# Values estimated by a neural network for known or invented materials (not calculations)

Formula  Functional  Remark  Electron barrier [eV]
ZrVSi/CdS(0001̄) stack  ML-r2SCAN with HSE06 band edges  this method failed a lab check  0.35